glassy germanium-tellurium-selenium (21 at.% Ge, 35 at.% Te and 44 at.% Se)
functional: ML-DFT-r2SCAN
remark: a learned potential made the glass
static k value: 14.0

amorphous Ge18Zn6S76
functional: ML-DFT-r2SCAN
remark: a learned potential made the glass
static k value: 5.98

amorphous Hf82Zr14La4 oxide
functional: ML-DFT-r2SCAN
remark: a learned potential made the glass
static k value: 20.2

amorphous Ta40La33Si27 oxynitride with 29% N
functional: ML-DFT-r2SCAN
remark: a learned potential made the glass
static k value: 18.8

glassy Si27.4Al9.1O53.3N10.2
functional: ML-DFT-r2SCAN
remark: a learned potential made the glass
static k value: 5.34

glassy B27.5Si8.2Al7.3O34.2N22.8
functional: ML-DFT-r2SCAN
remark: a learned potential made the glass
static k value: 5.13

amorphous Al34Si30Ta27Ti9 oxide
functional: ML-DFT-r2SCAN
remark: a learned potential made the glass
static k value: 8.8

glassy Y38.8Zr2.9O46.6N11.7
functional: ML-DFT-r2SCAN
remark: a learned potential made the glass
static k value: 20.1

glassy SiN0.613 (ρ = 2.986 g/cm³)
functional: ML-DFT-r2SCAN
remark: a learned potential made the glass
static k value: 13.9

glassy Zn24.9Ga10.8W5.8O58.5
functional: ML-DFT-r2SCAN
remark: a learned potential made the glass
static k value: 13.0

glassy gallium-germanium-arsenic-selenium (22 at.% Ga, 25 at.% Ge, 30 at.% As and 23 at.% Se)
functional: ML-DFT-r2SCAN
remark: a learned potential made the glass
static k value: 17.7

glassy Si25.7Zr6.6B4.4O47.5N15.8
functional: ML-DFT-r2SCAN
remark: a learned potential made the glass
static k value: 6.83

glassy Si27.1Y10.9B2.4O29.7N29.7
functional: ML-DFT-r2SCAN
remark: a learned potential made the glass
static k value: 10.4

amorphous Co47Zr27Si23Sr3 oxide
functional: ML-DFT-r2SCAN
remark: a learned potential made the glass
static k value: 12.9

amorphous Zn72In22Sn6 oxide
functional: ML-DFT-r2SCAN
remark: a learned potential made the glass
static k value: 13.8

glassy Si15.8Y15.5B5.5O63.2
functional: ML-DFT-r2SCAN
remark: a learned potential made the glass
static k value: 9.6

glassy Si26.2B6.9Al3.3O55.3N8.3
functional: ML-DFT-r2SCAN
remark: a learned potential made the glass
static k value: 4.32

amorphous W46Se27Si27 oxide
functional: ML-DFT-r2SCAN
remark: a learned potential made the glass
static k value: 8.4

glassy germanium-silicon-selenium (29 at.% Ge, 26 at.% Si and 45 at.% Se)
functional: ML-DFT-r2SCAN
remark: a learned potential made the glass
static k value: 12.4

glassy IGTO (Sn:Ga:In = 76:14:10)
functional: ML-DFT-r2SCAN
remark: a learned potential made the glass
static k value: 14.5

glassy arsenic-selenium-sulfur (22 at.% As, 56 at.% Se and 22 at.% S)
functional: ML-DFT-r2SCAN
remark: a learned potential made the glass
static k value: 8.6

glassy Ta16.47P7.06Te5Si0.88O70.59
functional: ML-DFT-r2SCAN
remark: a learned potential made the glass
static k value: 14.4

amorphous Fe50Ca34Al16 oxide
functional: ML-DFT-r2SCAN
remark: a learned potential made the glass
static k value: 12.5

glassy Hf21.6Zr18.4O19.8N40.2
functional: ML-DFT-r2SCAN
remark: a learned potential made the glass
static k value: 28.3

glassy silicon-selenium-sulfur (30 at.% Si, 17 at.% Se and 53 at.% S)
functional: ML-DFT-r2SCAN
remark: a learned potential made the glass
static k value: 4.79

amorphous Si9Ge12Se65S14
functional: ML-DFT-r2SCAN
remark: a learned potential made the glass
static k value: 6.67

glassy Na29.7Si17.5Zn1.5O51.3
functional: ML-DFT-r2SCAN
remark: a learned potential made the glass
static k value: 6.66

glassy Hf18.2Zr13.5La2O66.3
functional: ML-DFT-r2SCAN
remark: a learned potential made the glass
static k value: 21.5

glassy germanium-arsenic-selenium-sulfur (29 at.% Ge, 34 at.% As, 15 at.% Se and 22 at.% S)
functional: ML-DFT-r2SCAN
remark: a learned potential made the glass
static k value: 13.1

glassy Ge24.4Sn6.1Ga3.4O66.1
functional: ML-DFT-r2SCAN
remark: a learned potential made the glass
static k value: 7.8

glassy silicon-arsenic-antimony-tellurium (38 at.% Si, 17 at.% As, 8 at.% Sb and 37 at.% Te)
functional: ML-DFT-r2SCAN
remark: a learned potential made the glass
static k value: 14.9

glassy Zn25.2Ga17.6B2.3O55
functional: ML-DFT-r2SCAN
remark: a learned potential made the glass
static k value: 11.7